Surrogate-model predictions

Calculations on a rhombohedral B13C2(01-12)/monoclinic ScAl3N4(010) [wurtzite (11-20)] junction with surrogate r²SCAN+rVV10 (remark: this method failed a lab check: work of separation) yield a work of separation W_sep of 3.7 J m⁻².
Calculations on I4/mmm NbPd3(112) on Fm-3m Cu(100) with surrogate r²SCAN+rVV10 yield a work of separation W_sep of 3.5 J m⁻².
Calculations on a cubic PbTiO3(100)/hexagonal Si3N4(10-10) junction with surrogate r²SCAN+rVV10 yield a work of separation W_sep of 2.7 J m⁻².
Calculations on Pbam Ru5Si3(010) on P6/mmm ThNi2(10-10) with surrogate r²SCAN+rVV10 yield a work of separation W_sep of 4.9 J m⁻².
Calculations on a cubic LaPd3(111)/orthorhombic Pd2B(101) junction with surrogate r²SCAN+rVV10 yield a work of separation W_sep of 3 J m⁻².
With surrogate r²SCAN+rVV10, we obtain for a cubic Al(100)/tetragonal BaHBr(001) junction (remark: this method failed a lab check: work of separation) a work of separation W_sep of 0.3 J m⁻².
With surrogate r²SCAN+rVV10, we obtain for R-3m HgIn(01-12) on Fm-3m Cu(100) a work of separation W_sep of 2 J m⁻².
With surrogate r²SCAN+rVV10, we obtain for a trigonal BaMg2P2(0001)/hexagonal Na3P(0001) junction a work of separation W_sep of 0.7 J m⁻².
Calculations on a cubic Cr(110)/cubic ErMg(100) junction with surrogate r²SCAN+rVV10 yield a work of separation W_sep of 2.7 J m⁻².
With surrogate r²SCAN+rVV10, we obtain for a cubic Rb2O(100)/tetragonal Cu2ZnSnS4(100) junction a work of separation W_sep of 0.7 J m⁻².
With surrogate r²SCAN+rVV10, we obtain for R-3c LaCuO3(01-12) on P63/mmc Nb2AlC(0001) a work of separation W_sep of 7 J m⁻².
Calculations on a cubic Nb(110)/trigonal Ho2O2Se(0001) junction with surrogate r²SCAN+rVV10 (remark: this method failed a lab check: work of separation) yield a work of separation W_sep of 2.1 J m⁻².
Calculations on a cubic Pd(100)/orthorhombic CaZrO3(010) junction with surrogate r²SCAN+rVV10 (remark: this method failed a lab check: work of separation) yield a work of separation W_sep of 1.6 J m⁻².
Calculations on I4/mmm MoSi2(001) on P4/nmm AgLaOS(001) with surrogate r²SCAN+rVV10 (remark: this method failed a lab check: work of separation) yield a work of separation W_sep of 1.7 J m⁻².
With surrogate r²SCAN+rVV10, we obtain for an orthorhombic PdF4(100)/orthorhombic Mg2PN3(100) junction a work of separation W_sep of 3.3 J m⁻².
With surrogate r²SCAN+rVV10, we obtain for R-3m Ca2Pt3O8(0001) on R-3 ScCl3(0001) a work of separation W_sep of 0.4 J m⁻².
Calculations on a hexagonal Sr(10-11)/orthorhombic Ti9Se2(010) junction with surrogate r²SCAN+rVV10 yield a work of separation W_sep of 1.4 J m⁻².
With surrogate r²SCAN+rVV10, we obtain for a cubic Ta(110)/cubic Cs2SnCl6(100) junction (remark: this method failed a lab check: work of separation) a work of separation W_sep of 0.5 J m⁻².
With surrogate r²SCAN+rVV10, we obtain for a monoclinic CuAl(001)/orthorhombic SiS2(010) junction (remark: this method failed a lab check: work of separation) a work of separation W_sep of 0.6 J m⁻².
Calculations on a cubic Sc3InN(100)/cubic MgCu2(100) junction with surrogate r²SCAN+rVV10 yield a work of separation W_sep of 2.6 J m⁻².
With surrogate r²SCAN+rVV10, we obtain for Fm-3m HfN(100) on Fd-3m LuIr2(100) a work of separation W_sep of 3.2 J m⁻².
Calculations on a hexagonal Be(0001)/cubic ZrRh3(100) junction with surrogate r²SCAN+rVV10 yield a work of separation W_sep of 4.8 J m⁻².
With surrogate r²SCAN+rVV10, we obtain for a cubic Cu3Au(100)/tetragonal SrWO4(001) junction (remark: this method failed a lab check: work of separation) a work of separation W_sep of 0.9 J m⁻².
With surrogate r²SCAN+rVV10, we obtain for a cubic Rb2SnCl6(110)/cubic Cs2PtCl6(110) junction a work of separation W_sep of 0.4 J m⁻².
With surrogate r²SCAN+rVV10, we obtain for Fe(110) on LaScO3(010) (orthorhombic perovskite structure) (remark: this method failed a lab check: a work of adhesion's change between two substrates) a work of separation W_sep of 1.7 J m⁻².
With surrogate r²SCAN+rVV10, we obtain for a tetragonal CuAu(001)/orthorhombic PtGeSe(010) junction (remark: this method failed a lab check: work of separation) a work of separation W_sep of 1.9 J m⁻².
Calculations on the Mg-ended KMgF3(001)–Ag(111) interface with surrogate r²SCAN+rVV10 (remark: this method failed a lab check: a work of adhesion's change between two substrates) yield a work of separation W_sep of 0.4 J m⁻².
Calculations on a cubic Co(100)/cubic ZrRu(111) junction with surrogate r²SCAN+rVV10 yield a work of separation W_sep of 4.1 J m⁻².
Calculations on P6422 TaSi2(10-10) on R-3m NaLuS2(0001) with surrogate r²SCAN+rVV10 (remark: this method failed a lab check: work of separation) yield a work of separation W_sep of 1.1 J m⁻².
Calculations on a tetragonal Hf3Ge2(100)/tetragonal Y2BiO2(101) junction with surrogate r²SCAN+rVV10 yield a work of separation W_sep of 2.7 J m⁻².
Calculations on the Si-ended CoSi(111)–Rh(111) interface with surrogate r²SCAN+rVV10 (remark: this method has passed no lab check, and failed one on pairs that react) yield a work of separation W_sep of 4.3 J m⁻².
With surrogate r²SCAN+rVV10, we obtain for a cubic HoMg(100)/cubic Al(100) junction a work of separation W_sep of 2.4 J m⁻².